# Estimates from a network trained on simulations for possibly hypothetical materials (not simulated directly)

With ML-DFT (r2SCAN), we obtain for GaPt3O5 (I4/mmm) an estimated E_gap of 0.00 eV.
Calculations on Zn10Se3S2O5 (#122) (T = 300 K) with ML-r²SCAN+rVV10 yield a kL (no isotope scattering) of 11.8 W m⁻¹ K⁻¹.
With ML-r²SCAN+rVV10, we obtain for P4/nmm LaOF(100) covered by C2/c Y2MoO6(010) (remark: this method failed a lab check) a work of interfacial separation of 1.25 J/m².
With ML-r²SCAN+U and HSE06, we obtain for Mg9Cd3Si12As8O48 (F222) a static dielectric constant ε0 of 8.5.
Calculations on a-B22Fe73Ga5 with ML-DFT (r2SCAN) (remark: a learned potential made the glass) yield a volumetric mass density of 7.34 g/cm^3.
Calculations on melt-quenched amorphous Si0.65Nb0.35O2.175 with ML-r²SCAN with HSE06's shift (remark: a learned potential made the glass; this method failed a lab check) yield an estimated Tauc optical gap of 4.76 eV.
Calculations on Si in dilute solid solution in Sb (#166) with ML-r²SCAN+rVV10 yield a solution energy relative to the elemental solute of 0.69 eV.
With ML-r²SCAN+rVV10, we obtain for monolayer InSe on Rh(100) an unrelaxed interfacial cleavage energy of 1.89 J/m².
Calculations on Y6Cu2AgTe2Pd4 (Cmce) with ML-DFT (r2SCAN) yield a bulk modulus B of 81 GPa.
With ML-DFT (r2SCAN), we obtain for the (20-3) face of NdB2C2 (#8) a work function φ of 2.68 eV.
Calculations on AgSc6Ge2S14 (#1) with ML-DFT (r2SCAN) yield a conduction-band effective mass of 6.8 m_0.
With ML-r²SCAN+rVV10, we obtain for the V_P^{×} defect in Al26BP27 (#216) (P-rich limit) a formation energy of 4.29 eV.
Calculations on amorphous Si75Ti18Y7 oxynitride with 35% N with an ML model of a learned potential yield a volumetric mass density of 2.98 g/cm^3.
Calculations on Cl on O's site in SrHfO3 (Pnma) with ML-hybrid DFT (HSE06) (remark: further charges may be stable) yield an ε(0/+) − Ev of 5.83 eV.
Calculations on the (102) face of GaZn2AgTe4 (#121) with an ML model of the study of adsorption in HSE06 (starting from r²SCAN's structures) yield a S adsorption energy (HSE06) of 0.58 eV.
Calculations on Mo3V3Al6O19 (#227) with ML-DFT (r2SCAN) yield a bulk modulus B of 232 GPa.